Estimates from a network trained on simulations for known or invented materials (not simulated directly)

Co on V's site in V2O5 (P21/m) was studied in an ML model of the study of a defect (r2SCAN+rVV10, against HSE06's band edges, with one trapped carrier's self-interaction removed) (remark: further charges may be stable), where its E_form (mid-gap Fermi level, growth conditions favoring the defect) equals 2.63 eV.

Scandium at the hafnium position in Mg4HfN4 (I-4) (growth conditions most conducive to defect formation) was studied in ML-r2SCAN with HSE06 band edges (remark: further charges may be stable), where its midgap formation energy equals 1.06 eV.

P vacancy in In3GaP4 (P-43m) (in the growth that favours it most) was studied in ML-r2SCAN with HSE06 band edges (remark: further charges may be stable), where its midgap formation energy equals 1.99 eV.

Within ML-r2SCAN with HSE06 band edges, a hydrogen interstitial defect in La2Cu2O2TeS (P4mm) (growth conditions most conducive to defect formation) (remark: further charges may be stable) is found to have a midgap formation energy of 1.70 eV.

A sulfur self-interstitial in LiLaS2 (R-3m) (growth conditions most conducive to defect formation) was studied in ML-r2SCAN with HSE06 band edges (remark: further charges may be stable), where its midgap formation energy equals 1.16 eV.

Within ML-r2SCAN with HSE06 band edges, Nb on S's site in HgRh2S4 (Fd-3m) (in the growth that favours it most) (remark: further charges may be stable) is found to have a midgap formation energy of 3.82 eV.

A hydrogen interstitial defect in CaZn3S4 (P-43m) was studied in an ML model of the study of a defect (r2SCAN, against HSE06's band edges) (remark: further charges may be stable), where its E_form (mid-gap Fermi level, growth conditions favoring the defect) equals 1.36 eV.

Within ML-r2SCAN+rVV10 with HSE06 band edges, magnesium at the sulfur position in O3-KCrS2 (growth conditions most conducive to defect formation) (remark: further charges may be stable) is found to have a midgap formation energy of 3.24 eV.

Within ML-r2SCAN with HSE06 band edges, titanium at the niobium position in CuNbO3 (C2/m) (growth conditions most conducive to defect formation) (remark: further charges may be stable) is found to have a midgap formation energy of -0.38 eV.

Br on S's site in Rb2S2 (P-62m) (in the growth that favours it most) was studied in ML-r2SCAN+rVV10 with HSE06 band edges (remark: further charges may be stable), where its midgap formation energy equals 0.69 eV.

Interstitial Nb in Co4Nb2O9 (P-3c1) was studied in an ML model of the study of a defect (r2SCAN, against HSE06's band edges) (remark: further charges may be stable), where its E_form (mid-gap Fermi level, growth conditions favoring the defect) equals 3.65 eV.

A tellurium self-interstitial in Rb3H6TeO6Cl3 (R-3c) (growth conditions most conducive to defect formation) was studied in ML-r2SCAN with HSE06 band edges (remark: further charges may be stable), where its midgap formation energy equals 2.95 eV.

Within ML-r2SCAN with HSE06 band edges, chlorine at the oxygen position in TiSn5O12 (Cmmm) (growth conditions most conducive to defect formation) (remark: further charges may be stable) is found to have a midgap formation energy of 1.44 eV.

Within ML-r2SCAN with HSE06 band edges, nickel at the beryllium position in BeInFeO4 (Cmcm) (growth conditions most conducive to defect formation) (remark: further charges may be stable) is found to have a midgap formation energy of 0.35 eV.

A lithium interstitial defect in W2NI9 (P21/c) was studied in an ML model of the study of a defect (r2SCAN+rVV10, against HSE06's band edges, with one trapped carrier's self-interaction removed) (remark: further charges may be stable), where its E_form (mid-gap Fermi level, growth conditions favoring the defect) equals -0.14 eV.

Within ML-r2SCAN with HSE06 band edges, Al on Zn's site in Zn3BeS4 (I-42m) (in the growth that favours it most) (remark: further charges may be stable) is found to have a midgap formation energy of -0.10 eV.